# Neural-network predictions for known or invented materials (not simulated directly)

ML-DFT-r2SCAN gives trigonal Mg$_3$Sc$_{12}$Fe$_2$Ge$_2$B$_{18}$ in P$\bar{3}$m1, trigonal a shear modulus G of 98 GPa.
ML-r2SCAN on a learned potential's paths gives molybdenum vacancy diffusion in tetragonal TiMo$_2$Ga$_2$ in P422, tetragonal (path: the easiest) a migration barrier E$_m$ of 2.61 eV.